Machine-learning estimates for real and hypothetical materials (not simulated directly):

[ML-r2SCAN meta-GGA] Mg6Zn7 (R-3m), (10-11) surface: surface energy per unit area = 0.87 J m⁻²